Learned estimates of DFT results for materials that may not exist.

| Compound | Functional | Remark | Conduction band offset (CBO, Sc0.6Y0.4O1.5 relative to GaAs) [eV] |
|---|---|---|---|
| amorphous Sc0.6Y0.4O1.5/GaAs stack | ML-r2SCAN with hybrid band edges | a learned potential made the glass; this method failed a lab check | 1.96 |